1. Sc<sub>3</sub>Mn<sub>2</sub>B<sub>6</sub>C(011) surface [#71]: ML-r2SCAN E<sub>ad</sub> of H using r²SCAN -1.08 eV
2. Li<sub>3</sub>Zn<sub>2</sub>SbO<sub>6</sub> [#12], Al<sub>Zn</sub> defect: ML-DD-RSH-CAM (remark: further charges may be stable) E(+/0) - E<sub>VBM</sub> 5.90 eV
3. Sr<sub>x</sub>Pb<sub>1−x</sub>SnO<sub>3</sub> (x = 0.5)–Ba<sub>x</sub>Ca<sub>1−x</sub>ZrO<sub>3</sub> (x = 0.5) heterointerface on KSbO<sub>3</sub>(001): an ML model of a dielectric-dependent hybrid + SOC (remark: this method failed a lab check) valence band discontinuity ΔE<sub>v</sub> (positive if higher in Sr<sub>0.5</sub>Pb<sub>0.5</sub>SnO<sub>3</sub>) 1.00 eV
4. Sc<sub>4</sub>CuRu [#123]: ML-r2SCAN formation energy from the elements -0.29 eV/atom
5. PbSnO<sub>3</sub>–KTa<sub>x</sub>Sb<sub>1−x</sub>O<sub>3</sub> (x = 0.5) heterointerface on PbSnO<sub>3</sub>(001): an ML model of a dielectric-dependent hybrid + SOC (remark: this method failed a lab check) conduction band discontinuity ΔE<sub>c</sub> (positive if higher in KTa<sub>0.5</sub>Sb<sub>0.5</sub>O<sub>3</sub>) 0.73 eV
6. Ce2SiO4Te [Pbcm]: ML-r2SCAN+U estimated electronic band gap 1.50 eV
7. amorphous 57.5Ta<sub>2</sub>O<sub>5</sub>–26.8BaO–15.7HfO<sub>2</sub> (mol%): ML-r2SCAN with HSE06's shift (remark: a learned potential made the glass; this method failed a lab check) estimated E<sub>Tauc</sub> 4.80 eV
8. Rb<sub>2</sub>Be<sub>2</sub>AsP [#8]: ML-HSE06 estimated electronic band gap 2.22 eV
9. crystalline Ir3Be on amorphous HfSiO4: ML-r2SCAN (remark: a learned potential made the glass) work of separation W<sub>sep</sub> without relaxation 1.27 J/m^2
10. TaN(10-10) [P-6m2] deposited on monoclinic La<sub>2</sub>SiO<sub>5</sub>(010): ML-r2SCAN+rVV10 with HSE06 band edges (remark: this method failed a lab check) φ<sub>Bn</sub> 3.38 eV
11. Rb<sub>3</sub>Fe<sub>5</sub>ReO<sub>2</sub>F<sub>16</sub> [#55]: ML-r2SCAN+U estimated electronic band gap 0.95 eV
12. Mo<sub>2</sub>O<sub>3</sub>S [#187], pair of S_O and O_S antisite defects, charge: 0: ML-r2SCAN+rVV10 antisite pair formation energy (nearby sites) 0.99 eV
13. Nb<sub>27</sub>CrO<sub>47</sub> [#166]: ML-r2SCAN estimated electronic band gap 0.00 eV
14. HfTiS6 [P-1], Bi on S's site: ML-HSE06 (remark: further charges may be stable) E(0/−) - E<sub>VBM</sub> 0.94 eV
15. LaTi2Mn2 [C2/c]: ML-r2SCAN plasma frequency 1.87 eV
16. tetragonal TlSe(211) deposited on rhombohedral MgB<sub>9</sub>N(0001): ML-r2SCAN+rVV10 with HSE06 band edges valence band discontinuity ΔE<sub>v</sub> (positive if higher in TlSe) 0.60 eV
17. Ti<sub>2</sub>ReZn(111) surface [#225]: ML-r2SCAN surface energy σ 2.33 J/m^2
18. K<sub>4</sub>HBrCl<sub>2</sub> [#10], temp. 300 K: ML-r2SCAN+rVV10 monoisotopic lattice thermal conductivity 1.28 W/m-K
19. Sc<sub>2</sub>O<sub>3</sub> [#206], N<sub>O</sub> defect: ML-r2SCAN (remark: further charges may be stable) E(0/−) - E<sub>VBM</sub> 2.10 eV
20. TaPt2 [Immm], (015) surface: ML-r2SCAN work function Φ 4.96 eV
21. TaAl<sub>3</sub>/6H-SiC(0001): ML-r2SCAN with HSE06 band edges (remark: this method failed a lab check) φ<sub>Bn</sub> 1.20 eV
22. Cs2LiSbBr6 [Fm-3m]: ML-r2SCAN+rVV10 estimated electronic band gap 2.67 eV
23. Mg<sub>5</sub>Cu<sub>2</sub>O<sub>8</sub> [#139]: ML-r2SCAN ion-clamped dielectric constant 4.63
24. Y [Pm-3n], dilute Ta solute: ML-r2SCAN solution energy relative to the elemental solute 1.22 eV
25. amorphous Mo49Ba27Ta24 oxide: ML-r2SCAN+rVV10 (remark: a learned potential made the glass) E 44.4 GPa
26. In<sub>3</sub>Hf on a HfO<sub>2</sub> substrate, with 7 O/nm² at the interface: ML-r2SCAN (remark: a learned potential made the glass; this method failed a lab check) effective work function of the metal on the dielectric 4.28 eV
27. Y<sub>4</sub>GeSiTe<sub>2</sub> [#10]: ML-r2SCAN+rVV10 formation energy from the elements -1.37 eV/atom
28. Mg<sub>10</sub>Al<sub>7</sub>TeAs<sub>13</sub>(111) surface [#4], from the bulk band edges: ML-HSE06 VBM depth below vacuum 5.56 eV
29. Ca<sub>7</sub>CdMg<sub>16</sub>Sb<sub>16</sub>(001) surface [#12]: ML-r2SCAN VBM depth below vacuum 4.18 eV
30. Mg<sub>3</sub>Mn<sub>2</sub>Ti<sub>5</sub>N<sub>10</sub> [#11]: ML-r2SCAN formation energy from the elements -1.46 eV/atom
31. crystalline Zr<sub>3</sub>La on a HfSiO<sub>4</sub> substrate: ML-r2SCAN (remark: a learned potential made the glass; this method failed a lab check) effective work function of the metal on the dielectric 3.74 eV
32. GaPd6Al6 [Immm], (011) surface: ML-r2SCAN surface energy σ 1.38 J/m^2